Surrogate-model predictions

Crystal	Space group	Case	Theory	Remark	Result
C	Fd-3m	interstitial C next to interstitial N	ML-HSE06	-	binding energy with the Fermi level at mid-gap 4.86 eV
bulk 2H-MoS2	-	C-on-Mo substitution paired with the Re-on-Mo substitution at nearest-neighbour distance	surrogate HSE06	-	binding energy, neutral complex from neutral partners 1.06 eV
TiO2	P42/mnm	vanadium migration by the interstitial mechanism, rutile, charge +2	surrogate r²SCAN	-	migration barrier 1.54 eV
MgO	-	Ge_Mg–V_Mg pair carrying total charge 0, rock-salt	ML-estimated r2SCAN	-	energy barrier for diffusion (excluding formation) 2.56 eV
monoclinic ZrO2	-	substitutional Ca on the Zr sublattice next to In at a Zr site	surrogate HSE06	-	binding energy for E_F pinned at the host's own trapped hole's level 0.58 eV
monoclinic HfO2	P21/c	Lu_Hf-Te_O pair	estimated HSE06	-	reaction energy gain for Lu_Hf(-1) + Te_O(+6) → Lu_Hf–Te_O(+5) 1.78 eV
BeO	P63mc	interstitial Ge atoms in the +2 charge state, wurtzite	ML-estimated HSE06	-	diffusion barrier 1.39 eV
Si2N2O	Cmc21	Cr_int [0], orthorhombic	ML-estimated r2SCAN	-	migration barrier 0.42 eV
alpha-quartz SiO2	P3221	nearest-neighbor pair of a vacancy on the Si site and Zn at a Si site	estimated HSE06	shallow levels aren't counted	location of ε(+1/0) above the valence band edge 0.75 eV
4H-silicon carbide	-	complex of an interstitial vanadium atom and an interstitial Co atom	ML-estimated HSE06	-	binding energy Eb for Coᵢ⁺ + vanadiumᵢ⁰ → (Coᵢ-vanadiumᵢ)⁺ (energy released on pairing) 1.07 eV
ZnTe	F-43m	Be migration by the interstitial mechanism, zinc-blende, charge +2	surrogate r2SCAN	-	migration barrier 0.51 eV
diamond-cubic Ge	Fd-3m	extra, interstitial beryllium atom paired with interstitial potassium	ML-HSE06	-	association energy for Be_i(0) + K_i(+1) → Be_i–K_i(+1) 0.46 eV
ceria (CeO2)	-	O_Ce substitutional defect and an extra Fe atom between lattice sites side by side	ML-estimated HSE06	-	binding energy (positive if they attract) (O_Ce(-4) + Fe_i(0) → O_Ce–Fe_i(-4)) 2.06 eV
ZrN	Fm-3m	H migration by the vacancy mechanism, rock-salt, on Zr's site, paired with a vacancy of Zr	ML-estimated r2SCAN	-	migration barrier 1.96 eV
crystalline InGaZnO4, with Ga and Zn ordered in rows	-	Sn occupying one In site in the first coordination shell of substitutional Li on the Ga site	ML-predicted HSE06	-	binding energy of the pair in charge state 0 0.41 eV
β-Ga2O3	C2/m	Zr_Ga substitutional defect directly beside Sr occupying one Ga site	surrogate HSE06	-	binding energy at E_F = the conduction band's bottom 0.5 eV
TaN	-	vacancy-mediated Lu_N (V_N partner), WC-type	estimated r2SCAN	-	migration barrier 5 eV
alpha-Al2O3	R-3c	first-neighbour pair formed by one La atom in place of a host Al atom and Se substituting for O	estimated HSE06	shallow levels aren't counted	ε(+2/+1) − E_V 1.78 eV
HfSiO4	I41/amd	migration of interstitial Mn, zircon-type, charge +2	estimated HSE06	-	hopping barrier for long-range diffusion 0.48 eV
cubic Y2O3	-	F on O's site next to K on Y's site	estimated HSE06	-	binding energy for all-neutral constituents 4.75 eV
SiGe	-	La interstitial, q = +3, ordered zinc-blende	ML-r2SCAN	-	migration enthalpy 1.56 eV
cassiterite (SnO2)	-	nearest-neighbour configuration of the Cd_Sn substitutional defect and an interstitial Cu atom	ML-estimated HSE06	-	neutral binding energy 4.78 eV
β-Si3N4	-	Cd on the Si site paired with a Hf_Si substitution	estimated HSE06	-	neutral complex dissociation energy 0.38 eV
c-Si	-	C occupying one Si site and the Ta_Si substitutional defect on neighbouring sites	estimated HSE06	-	binding energy for C_Si(0) + Ta_Si(0) + e⁻ → C_Si–Ta_Si(-1) 0.57 eV